Estimates for ideal, clean interfaces

Within surrogate r²SCAN+rVV10, an Ir3Si(001) (I4/mcm)/Na2HgO2(001) (I4/mmm) junction (remark: this method failed a lab check: work of separation) is found to have an ideal work of separation of 0.69 J/m2.

Within surrogate r²SCAN+rVV10, B-ended aluminium diboride-structured TiB2(0001) with a Cr(110) overlayer (remark: this method has passed no lab check, and failed one on pairs that react) is found to have an ideal work of separation of 5.52 J/m2.

tungsten carbide-structured MoC(10−11) with an Ag(111) overlayer was studied in surrogate r²SCAN+rVV10 (remark: this method has passed no lab check, and failed one on pairs that react), where its ideal work of separation equals 2.35 J/m2.

Within surrogate r²SCAN+rVV10, a Cu6Sn5(100) (C2/c)/BaZnF4(010) (Cmc2_1) junction (remark: this method failed a lab check: work of separation) is found to have an ideal work of separation of 0.38 J/m2.

B-type pentoxide-structured Ta2O5(110) with a Ni(111) overlayer was studied in surrogate r²SCAN+rVV10 (remark: this method failed a lab check: a work of adhesion's change between two substrates), where its ideal work of separation equals 1.33 J/m2.

Within surrogate r²SCAN+rVV10, P63/mmc Cr2AlC(0001) on Pnma IrSi(101) is found to have an ideal work of separation of 4.72 J/m2.

Within surrogate r²SCAN+rVV10, a Nb2B3(010) (Cmcm)/WC(10-10) (P-6m2) junction is found to have an ideal work of separation of 5.01 J/m2.

β-NaFeO2-structured LiGaO2(010) with a Bi(0001) overlayer was studied in surrogate r²SCAN+rVV10 (remark: this method failed a lab check: a work of adhesion's change between two substrates), where its ideal work of separation equals 0.43 J/m2.

a WTe2(001) (Pmn2_1)/TmIn3(110) (Pm-3m) junction was studied in surrogate r²SCAN+rVV10, where its ideal work of separation equals 0.82 J/m2.

a Co2Si(001) (Pnma)/HfN(100) (Fm-3m) junction was studied in surrogate r²SCAN+rVV10, where its ideal work of separation equals 2.98 J/m2.

a Pd(100) (Fm-3m)/TiO(20-1) (C2/m) junction was studied in surrogate r²SCAN+rVV10, where its ideal work of separation equals 3.7 J/m2.

a Ni3Se2(11-20) (R32)/CrO2(101) (P4_2/mnm) junction was studied in surrogate r²SCAN+rVV10, where its ideal work of separation equals 2.31 J/m2.

Within surrogate r²SCAN+rVV10, a Pd7Se2(10-1) (P2_1/c)/BaMoO4(001) (I4_1/a) junction (remark: this method failed a lab check: work of separation) is found to have an ideal work of separation of 0.77 J/m2.

I4/mmm ZrH2(101) on Fm-3m SrO(100) was studied in surrogate r²SCAN+rVV10 (remark: this method failed a lab check: work of separation), where its ideal work of separation equals 0.52 J/m2.

a Mo5Ge3(110) (I4/mcm)/BiTi8O7(010) (Cmmm) junction was studied in surrogate r²SCAN+rVV10, where its ideal work of separation equals 2.3 J/m2.

Within surrogate r²SCAN+rVV10, Pm-3m ZrRh3(100) on P42/mnm V8N(100) is found to have an ideal work of separation of 5.86 J/m2.

Within surrogate r²SCAN+rVV10, a LaRh2(111) (Fd-3m)/Ti2AlN(0001) (P6_3/mmc) junction is found to have an ideal work of separation of 3.17 J/m2.

Pbcn FeAl3Si2(001) on Pm-3m YbIn(100) was studied in surrogate r²SCAN+rVV10, where its ideal work of separation equals 2.38 J/m2.

Within surrogate r²SCAN+rVV10, a TaSi2(0001) (P6_422)/ScPd3(111) (Pm-3m) junction is found to have an ideal work of separation of 3.96 J/m2.

Within surrogate r²SCAN+rVV10, a Ni3Se2(10-11) (R32)/GeS(100) (Pnma) junction (remark: this method failed a lab check: work of separation) is found to have an ideal work of separation of 0.5 J/m2.

Within surrogate r²SCAN+rVV10, a FeRh(110) (Pm-3m)/WC(10-10) (P-6m2) junction is found to have an ideal work of separation of 4.2 J/m2.

Within surrogate r²SCAN+rVV10, an InGa3N4(010) (Cm) [wurtzite (11-20)]/GeSe(001) (Pnma) junction is found to have an ideal work of separation of 0.58 J/m2.

a PtSi(011) (Pnma)/FeNi(101) (P4/mmm) junction was studied in surrogate r²SCAN+rVV10, where its ideal work of separation equals 3.21 J/m2.

a Bi(0001) (R-3m)/Zr2Ni(110) (I4/mcm) junction was studied in surrogate r²SCAN+rVV10, where its ideal work of separation equals 2.25 J/m2.

Within surrogate r²SCAN+rVV10, a Rh2P(100) (Fm-3m)/Ac(100) (Fm-3m) junction is found to have an ideal work of separation of 4.09 J/m2.

Within surrogate r²SCAN+rVV10, an Ag(110) (Fm-3m)/KBr(100) (Fm-3m) junction (remark: this method failed a lab check: work of separation) is found to have an ideal work of separation of 0.38 J/m2.

a Hf(10-11) (P6_3/mmc)/CoGa3(100) (P4_2/mnm) junction was studied in surrogate r²SCAN+rVV10, where its ideal work of separation equals 3.53 J/m2.

rock salt-structured MgO(001) with a RuAl(110) overlayer was studied in surrogate r²SCAN+rVV10 (remark: this method failed a lab check: a work of adhesion's change between two substrates), where its ideal work of separation equals 0.95 J/m2.

I-42d CdSiAs2(110) on Fm-3m ThO2(111) was studied in surrogate r²SCAN+rVV10, where its ideal work of separation equals 0.64 J/m2.

Within surrogate r²SCAN+rVV10, a HfRu(110) (Pm-3m)/Hf2Si(001) (I4/mcm) junction is found to have an ideal work of separation of 4.01 J/m2.

a Sr(10-11) (P6_3/mmc)/La(0001) (P6_3/mmc) junction was studied in surrogate r²SCAN+rVV10, where its ideal work of separation equals 1.13 J/m2.

Within surrogate r²SCAN+rVV10, a Ba2HfS4(001) (I4/mmm)/CaF2(110) (Fm-3m) junction is found to have an ideal work of separation of 0.47 J/m2.